Learned estimates of DFT results for possibly hypothetical materials.

ML-r²SCAN+rVV10 with HSE06 band edges run on monolayer PbI2 on 1T-TaSe2 (remark: this method failed a lab check) finished: n-SBH = 0.73 eV